Estimates, from a fitted model

For each compound: ML-estimated c lattice parameter [Å]; ML-estimated bulk modulus [GPa]
CdPPt5 [No. 123] | 6.71, 206
Nb2P0.53As0.47C [No. 194] | 12.25, 224
Sc3Nb2N6 [I4/mmm] | 13.75, 211
NdCuP2 [No. 129] | 10.37, 100
YbFe5 [No. 191] | 3.929, 110
LuAs2O4Br [P4212] | 8.89, 53
BaPb2.4Ge0.6 [No. 166] | 21.49, 32.8
Yb5Al17Ni4Si6 [No. 123] | 10.12, 95